Estimated by a model fitted to DFT

[ML-estimated r2SCAN+rVV10] film of In (101) on B-terminated HfB2 (0001) (remark: this method has passed no lab check, and failed one on pairs that react): ideal work of separation (W_sep) = 2.31 J m⁻²
[ML-estimated r2SCAN+rVV10] ZrB2 (10-11) [P6/mmm]/TbZn (111) [Pm-3m]: separation work = 2.95 J m⁻²
[ML-estimated r2SCAN+rVV10] P21/c Co2Al9(001) on I-42m Cu2CdSnTe4(001) (remark: this method failed a lab check: work of separation): separation work = 1.33 J m⁻²
[ML-estimated r2SCAN+rVV10] P4/nmm LaSF(001) on I4/mmm Ca4Sb2O(001): separation work = 0.46 J m⁻²